Machine-learning estimates, not calculations

4H-SiC (P63mc), C occupying one Si site paired with Au at a site normally held by C at nearest-neighbour distance
functional: ML-predicted HSE06
pair binding energy for a Fermi level at the valence band's top: 2.05 eV

monoclinic HfO2, extra Cr atom between lattice sites paired with a single Ti atom replacing Hf at nearest-neighbour distance
functional: estimated HSE06
complex binding energy for total charge +1: 0.47 eV

θ-Al2O3, nearest-neighbour pair of one Zr atom in place of a host Al atom and substitutional N on the O site
functional: ML-predicted HSE06
remark: shallow levels aren't counted
energy of the 0/-1 transition above the valence band top: 6.09 eV

wurtzite GaN (P63mc), Na_Ga-O_N pair
functional: ML-estimated HSE06
binding energy (positive if they attract) (Na_Ga(-2) + O_N(+1) → Na_Ga–O_N(-1)): 1.84 eV